Estimated by a model fitted to DFT

[ML-HSE06 hybrid DFT] beta-Ga2O3, Al-Na pair (Al_{Ga}–Na_{Ga}) (remark: shallow levels aren't counted): transition level below conduction band (-1/-2) = 2.76 eV
[surrogate HSE06 hybrid DFT] m-ZrO2, Ba-Nb pair (Ba_{Zr}–Nb_{Zr}) (remark: shallow levels aren't counted): transition level below conduction band (-1/-2) = 0.98 eV
[ML-HSE06 hybrid DFT] cuprite (Cu2O), Lu-Sn pair (Lu_{Cu}–Sn_{Cu}) (remark: shallow levels aren't counted): transition level below conduction band (+1/0) = 0.35 eV
[ML-HSE06 hybrid DFT] 2H-WSe2, Ti-Ti pair (Ti_{W}–Ti_{W}) (remark: shallow levels aren't counted): transition level below conduction band (-1/-2) = 0.91 eV
[estimated HSE06 hybrid DFT] cubic BAs [F-43m], Ge-Sn pair (Ge_{B}–Sn_{B}) (remark: shallow levels aren't counted): transition level below conduction band (+2/+1) = 0.09 eV
[estimated HSE06 hybrid DFT] cubic Sc2O3 [Ia-3], Se-vacancy pair (Se_{O}–V_{O}) (remark: shallow levels aren't counted): transition level below conduction band (+1/0) = 1.4 eV
[ML-predicted HSE06 hybrid DFT] 3C-SiC, B-F pair (B_{Si}–F_{Si}) (remark: shallow levels aren't counted): transition level below conduction band (+2/+1) = 1.37 eV
[ML-HSE06 hybrid DFT] wurtzite GaN [P63mc], Sc on Ga's site next to Ta on Ga's site (remark: shallow levels aren't counted): transition level below conduction band (+1/0) = 0.23 eV
[ML-HSE06 hybrid DFT] zinc-blende InP, Si-Ta pair (Si_{In}–Ta_{In}) (remark: shallow levels aren't counted): transition level below conduction band (+3/+2) = 0.65 eV
[surrogate HSE06 hybrid DFT] theta-Al2O3 [C2/m], Na-Ta pair (Na_{Al}–Ta_{Al}) (remark: shallow levels aren't counted): transition level below conduction band (-1/-2) = 0.61 eV
[ML-predicted HSE06 hybrid DFT] o-HfO2 [Pca21], S-Co pair (S_{O}–Co_{i}) (remark: shallow levels aren't counted): transition level below conduction band (+5/+4) = 4.66 eV
[surrogate HSE06 hybrid DFT] HfZrO4 [Pc], Fe on Hf's site next to Fe on Zr's site, an ordered alloy (remark: shallow levels aren't counted): transition level below conduction band (0/-1) = 4.47 eV
[ML-HSE06 hybrid DFT] wurtzite BeO, Sc-vacancy pair (Sc_{Be}–V_{Be}) (remark: shallow levels aren't counted): transition level below conduction band (-1/-3) = 0.59 eV
[ML-HSE06 hybrid DFT] hexagonal La2O3 [P-3m1], N-Sc pair (N_{O}–Sc_{La}) (remark: shallow levels aren't counted): transition level below conduction band (+3/+2) = 3.48 eV
[ML-HSE06 hybrid DFT] 2H-AlN, Sn-Zn pair (Sn_{Al}–Zn_{Al}) (remark: shallow levels aren't counted): transition level below conduction band (0/-2) = 0.63 eV
[estimated HSE06 hybrid DFT] wurtzite ZnO [P63mc], C-Ga pair (C_{O}–Ga_{O}) (remark: shallow levels aren't counted): transition level below conduction band (0/-1) = 0.22 eV